Output of a DFT surrogate.

When amorphous Al51Sc22Si17Sr10 oxide is calculated with ML-DFT-r2SCAN (remark: a learned potential made the glass), the ΔE_form is -3.25 eV per atom.

We ran ML-DFT-r2SCAN on AgSb2Se4 (space group P2/m) and found that its plasma frequency is 2.88 eV.

We ran ML-r2SCAN+rVV10 on LaScO3(110) (Pnma) covered by Ca3Ti2O7(110) (Cmc2_1) (remark: this method failed a lab check) and found that its interfacial work of separation is 2.08 J/m^2.

We ran ML-DFT-r2SCAN on Zr3Sc2C3O3 (space group P2_1/m) and found that its average linear thermal expansion coefficient at room temperature is 7.5 10⁻⁶/K.

When Ti4Ge2CO (space group P-3m1) is calculated with ML-DFT-r2SCAN, the modulus of rigidity is 94 GPa.

When a-Al0.38La0.35Hf0.18Si0.09Ox is calculated with ML-r2SCAN+rVV10 (remark: a learned potential made the glass), the elastic modulus is 102 GPa.

When Hf6P2N (space group Pmn21) is calculated with ML-DFT-r2SCAN, the incompressibility is 167 GPa.

When a Cr3Ga contact on AlN(0001) is calculated with ML-DFT-r2SCAN, the areal energy density of the interface is 2.73 J/m^2.

We ran ML-DFT-r2SCAN on Pt5Rh6Ta (space group Cmmm) and found that its modulus of rigidity is 124 GPa.

We ran ML-r2SCAN+rVV10 on CdSrRbCl5 (space group C2/c) and found that its electron effective mass is 0.54 mₑ.

We ran ML-r2SCAN with HSE06 band edges on S_Al in AlCu2BS4 (space group I-4) (remark: further charges may be stable) and found that its trap level Et − Ev (+/0) is 0.44 eV.

When BL Nb2CuSe4 is calculated with ML-r2SCAN+rVV10 (remark: this method failed a lab check), the work of adhesion is 0.402 J/m^2.

We ran ML-r2SCAN+U+rVV10 on MnIBr (space group P21/c) and found that its electron effective mass is 2.00 mₑ.

When a neutral O vacancy in NiAs2O4 (space group C2) (O-rich) is calculated with ML-r2SCAN+U, the formation energy is 3.41 eV.

When Si_B in Sr6CaHfB6O18 (space group R-3) is calculated with ML-r2SCAN with HSE06 band edges (remark: further charges may be stable), the trap level Et − Ev (+/0) is 4.52 eV.

When Ta8BaO14 (space group Pbam) is calculated with ML-DFT-r2SCAN, the incompressibility is 211 GPa.

We ran ML-DFT-r2SCAN on V_In^{0} in SnGaIn4 (space group P4/mmm) (In-rich limit) and found that its formation energy is 0.18 eV.

We ran ML-r2SCAN+D4 on Cs2CaCuAs2Pt3Se8 (space group P2_1/m) and found that its estimated VBM–CBM gap is 0.00 eV.

When monolayer MoSi2N4/Td-MoTe2 is calculated with ML-r2SCAN+rVV10 with HSE06 band edges (remark: this method failed a lab check), the n-type Schottky barrier height is 1.03 eV.

When β-In0.5Ga1.5O3/β-AlGaO3 on β-Al1.25In0.25Ga0.5O3(010) is calculated with an ML model of a dielectric-dependent hybrid + SOC (remark: this method failed a lab check), the barrier height for electrons going from β-In0.5Ga1.5O3 to β-AlGaO3 is 1.67 eV.

When monolayer MoSSe (S side down)/RuAl(110) is calculated with ML-r2SCAN+rVV10, the work of separation without relaxation is 1.64 J/m^2.

When a-Ge–Te (51 at.% Ge and 49 at.% Te) is calculated with ML-DFT-HSE06 (remark: a learned potential made the glass), the estimated Eg excluding tail states is 1.26 eV.

We ran ML-r2SCAN+rVV10 on monolayer MoSi2N4/Ni(110) and found that its work of separation without relaxation is 0.78 J/m^2.

We ran ML-DFT-r2SCAN on ZnCN2 (space group I-4m2) (T = 300 K) and found that its κ_lat without phonon-isotope scattering is 8.7 W/(m K).